Estimates from a network trained on simulations (not calculations):

Compound & Space group & Case & Theory & Solution energy E$_{sol}$ (elemental solute reference) [eV] \\
\hline
Sn & Fd-3m & dilute V solute & ML-r2SCAN meta-GGA & 1.76 \\
Sb (antimony) & No. 166 & isolated Ba solute atom & ML-r2SCAN+rVV10 & -1.12 \\
Ag (elemental silver) & No. 194 & isolated Nb solute atom & ML-r2SCAN meta-GGA & 1.84 \\
Rh (rhodium metal) & - & isolated Si solute atom & ML-r2SCAN meta-GGA & -1.57 \\